Estimates, from a fitted model

For each compound: ML-estimated low-frequency dielectric constant; ML-estimated hardness [gigapascals]; ML-estimated highest phonon frequency [cm^-1]
PbTi<sub>0.83</sub>Hf<sub>0.17</sub>O<sub>3</sub> 120, 5.0, 782
V<sub>3</sub>Ba<sub>2</sub>F<sub>19</sub> 7.0, 2.2, 792
Sr5Ta2Sb2O15 22, 7.6, 866
tribasic sodium phosphate 6.7, 2.6, 1090
Ag2HgO8Si3 7.6, 5.1, 1069
Al0.86In0.14N 10, 15, 803
Ta<sub>2</sub>BaLi<sub>2</sub>O<sub>7</sub> 41, 7.8, 868
RuFe<sub>2</sub>Er<sub>2</sub>Ba<sub>5</sub>O<sub>13</sub> 19, 7.2, 738
BiGdSe<sub>2</sub>O 61, 2.0, 390
Ca2MgMoO6 20, 9, 803
SrLi<sub>2</sub>Sb<sub>2</sub>O<sub>7</sub> (Cmcm, no. 63) 14, 6.0, 798
B3GdO10Sr4 (Cm) 11, 5.8, 1261
SiCuSe<sub>2</sub> 9, 3.2, 454
YGdO<sub>3</sub> 20, 7.1, 619
Al0.5Sc0.5N (P63mc) 18, 15, 749
Nd6PdO10 20, 9, 593
Ba<sub>1.9</sub>Sr<sub>0.1</sub>YbNbEu<sub>0.018</sub>O<sub>6.036</sub> 35, 8, 761
TbBrO 13, 2.8, 493
TiSO4 (Pnma) 15, 4.6, 1173
Pr<sub>0.7</sub>Ca<sub>0.3</sub>SrO<sub>3</sub> 22, 6.3, 631
LiBr<sub>0.52</sub>Cl<sub>0.48</sub> (Fm-3m, no. 225) 12, 0.30, 217
SnHfO<sub>4</sub> 16, 10, 777
Al(LuO2)3 12, 12, 761